Output of a DFT surrogate for known or invented materials (not simulated directly)

When a film of PbTiO<sub>3</sub>(100) [P4mm] on La<sub>2</sub>GeI<sub>2</sub>(0001) [R-3m] is calculated with ML-r2SCAN+rVV10 (remark: this method failed a lab check), the W<sub>sep</sub> is 0.29 J m⁻².
When a film of PdTe<sub>2</sub>(0001) [P-3m1] on Bi<sub>2</sub>O<sub>2</sub>Se(101) [I4/mmm], coincidence cell 2 is calculated with ML-r2SCAN+rVV10 (remark: this method failed a lab check), the W<sub>sep</sub> is 0.38 J m⁻².
When R-3m PtCoO2(01-12) on R-3m GeSb2Te4(0001) is calculated with ML-r2SCAN+rVV10 (remark: this method failed a lab check), the W<sub>sep</sub> is 0.69 J m⁻².
We ran ML-r2SCAN+rVV10 on a film of RuS<sub>2</sub>(100) [Pa-3] on K<sub>2</sub>Pt(111) [Fm-3m] (remark: this method failed a lab check) and found that its W<sub>sep</sub> is 0.61 J m⁻².
When a film of NiAl(111) [Pm-3m] on CdCl<sub>2</sub>(0001) [R-3m] is calculated with ML-r2SCAN+rVV10 (remark: this method failed a lab check), the W<sub>sep</sub> is 0.38 J m⁻².
When LaTaO4 (001) on BaNiO3 (11-20), lattice match 2 is calculated with ML-r2SCAN+rVV10 (remark: this method failed a lab check), the W<sub>sep</sub> is 1.32 J m⁻².
When a film of InSe(0001) [R3m] on TlCl(110) [Pm-3m] is calculated with ML-r2SCAN+rVV10 (remark: this method failed a lab check), the W<sub>sep</sub> is 0.28 J m⁻².
When a film of Ca<sub>2</sub>PI(10-14) [R-3m] on KZnF<sub>3</sub>(100) [Pm-3m] is calculated with ML-r2SCAN+rVV10 (remark: this method failed a lab check), the W<sub>sep</sub> is 1.28 J m⁻².
We ran ML-r2SCAN+rVV10 on a film of LiF(100) [Fm-3m] on Mg<sub>2</sub>NF(101) [I4<sub>1</sub>/amd] (remark: this method failed a lab check) and found that its W<sub>sep</sub> is 0.69 J m⁻².
We ran ML-r2SCAN+rVV10 on a film of CuS<sub>2</sub>(110) [Pa-3] on RbTmO<sub>2</sub>(10-11) [R-3m] (remark: this method failed a lab check) and found that its W<sub>sep</sub> is 0.74 J m⁻².
We ran ML-r2SCAN+rVV10 on Pnma TiSi(001) on P42/mnm MoO2(101) (remark: this method failed a lab check) and found that its W<sub>sep</sub> is 2.67 J m⁻².
When P63mc CdS(11-20) on Fd-3m Si(111) is calculated with ML-r2SCAN+rVV10 (remark: this method failed a lab check), the W<sub>sep</sub> is 1.60 J m⁻².
We ran ML-r2SCAN+rVV10 on Cmcm Ca3VN3(100) on R-3m BaSiF6(10-10) (remark: this method failed a lab check) and found that its W<sub>sep</sub> is 0.62 J m⁻².
When a film of RbMnF<sub>3</sub>(100) [Pm-3m] on Al(111) [Fm-3m], coincidence cell 2 is calculated with ML-r2SCAN+rVV10 (remark: this method failed a lab check), the W<sub>sep</sub> is 0.91 J m⁻².
When a film of CaO(100) [Fm-3m] on HgCdTe<sub>2</sub>(112) [P-4m2] [zincblende (110)] is calculated with ML-r2SCAN+rVV10 (remark: this method failed a lab check), the W<sub>sep</sub> is 0.36 J m⁻².
We ran ML-r2SCAN+rVV10 on a film of Pb<sub>2</sub>O<sub>3</sub>(10-2) [P2<sub>1</sub>/c] on CaS(100) [Fm-3m] (remark: this method failed a lab check) and found that its W<sub>sep</sub> is 0.76 J m⁻².